Estimates, from a fitted model

Y3Pt29Si4B10, ML-estimated C_44: 59 GPa (RT)